ML estimates for known or invented materials (not simulated directly):

Crystal	Space group	Case	Theory	Remark	Result
zinc metal (Zn)	P6_3/mmc, hexagonal	dilute Sn impurity	ML-r2SCAN	-	heat of solution ΔH_sol from the pure element 0.80 eV
zinc monoselenide (ZnSe)	F-43m, cubic	zinc interstitial, in the growth that favours it most	ML-r²SCAN with HSE06 band edges	further charges may be stable	formation energy for EF in the middle of the band gap 1.73 eV
Nd4O4Se3	Amm2, orthorhombic	-	ML-r2SCAN	-	ε_inf 7.38
KCuYTe3	Cmcm, orthorhombic	-	ML-r2SCAN	-	formation energy per atom -1.09 eV atom⁻¹
Cr3Te4At3Se3S10	P2_1, monoclinic	-	ML-r2SCAN	-	electronic part of the relative permittivity at the r²SCAN level 9.8
amorphous SiO2/HfO2 with an oxide layer of 50% Ce and 50% Lu, at 10.9×10¹⁴ cations/cm²	-	-	ML-r2SCAN	a learned potential made the glass; this method failed a lab check; the HfO2 is largely crystalline	change in threshold voltage -0.368 V
FeTa2F12	P-1	-	ML-r²SCAN+U+rVV10 and HSE06	-	static dielectric constant 5.37
RbTi6HO4Cl2·2H2O	P2_1/c, monoclinic	-	ML-HSE06	-	predicted band-gap energy 1.07 eV
HfMn3O2F12	C2/m, monoclinic	-	ML-HSE06	-	ε_inf 2.86
V3Co6Si10Mo	P21/c	(010) surface	ML-r2SCAN	-	E_vac − EF 4.63 eV
In0.6875Ga0.3125Sb/InSb on InAs0.5625Sb0.4375(001)	-	-	ML-HSE06 + spin-orbit coupling	this method failed a lab check	hole barrier from In0.6875Ga0.3125Sb into InSb -0.09 eV
AgNpO3	R-3c, rhombohedral	oxygen interstitial	ML-r²SCAN with HSE06 band edges	further charges may be stable	(+1/0) defect level above the top of the valence band 0.68 eV
ErFe4Ge2	P42/mnm	-	ML-r²SCAN, quasi-harmonic to first order	-	r²SCAN orientation-averaged coefficient of linear thermal expansion at 300 K 11.9 10⁻⁶/K
Sb–Te glass (14 at.% Sb and 86 at.% Te)	-	-	ML-r²SCAN+D3	a learned potential made the glass	per-atom formation energy 0.07 eV atom⁻¹
Bi3ScO6	R-3, rhombohedral	substitutional carbon on the oxygen site, in the growth that favours it most	ML-r²SCAN with HSE06 band edges	further charges may be stable	formation energy for EF in the middle of the band gap 4.90 eV
AlN (10-10) on Sr4As2O (001)	-	-	ML-r²SCAN+rVV10 with HSE06 band edges	-	hole barrier from AlN into Sr4As2O -2.07 eV
CdSbH4Cl3	R3m, rhombohedral	-	ML-HSE06 with spin-orbit coupling where it matters, averaged at 300 K, over all directions	-	direction-averaged hole mass from HSE06 1.44 mₑ
K2Sr6Zn4Ga3Sn9	P3m1	-	ML-r2SCAN	-	plasma energy ħω_p 2.14 eV
Ag2SbS3	Imm2, orthorhombic	(1 1 0) surface plane	ML-RPBE	-	H adsorption energy (RPBE) -0.32 eV
La6Bi5S7	Pmm2, orthorhombic	-	ML-r²SCAN+rVV10, from the Fermi surface	-	average Drude plasma frequency 3.98 eV
PtAg2	Cmcm, orthorhombic	-	ML-r²SCAN+rVV10	-	formation energy per atom 0.00 eV atom⁻¹
Li2RaTe2	P-3m1	(0001) surface	ML-r2SCAN	-	VBM depth below vacuum 4.66 eV
Ba2GeSb4S10	P4_2/mbc, tetragonal	substitutional iron on the antimony site	ML-r²SCAN+rVV10 with HSE06 band edges	further charges may be stable	(0/-1) defect level above the top of the valence band 0.90 eV
yttrium(III) nitride (YN)	P6_3mc, hexagonal	(10-10) surface plane, from the bulk band edges	ML-r2SCAN	-	VBM depth below vacuum 3.31 eV
Cu3Ni5	Cmmm	-	ML-r2SCAN	-	formation energy per atom 0.06 eV atom⁻¹
silicon yttrium boron oxide glass (Y/(Si+Y+B) = 0.32, B/(Si+Y+B) = 0.17)	-	-	ML-r2SCAN	a learned potential made the glass	static relative permittivity 8.0
NiRhP	P4/nmm, tetragonal	-	ML-r2SCAN	-	resistivity ρ at 300 K 16.7 μΩ cm
amorphous Si85Sc15 oxide	-	-	ML-HSE06	a learned potential made the glass	predicted Eg (with band tails) 5.90 eV
Rb3MgScHfO6	P-6c2, hexagonal	-	ML-r2SCAN	-	ε_inf 3.56
TlY(SeN3)2	Pa-3, cubic	-	ML-r2SCAN	-	ε_inf 4.98
CsTcO4·3H2O	P6_3mc, hexagonal	-	ML-HSE06	-	predicted band-gap energy 5.05 eV
KYSe2	R-3m, rhombohedral	-	ML-r²SCAN+rVV10	-	predicted band-gap energy 2.31 eV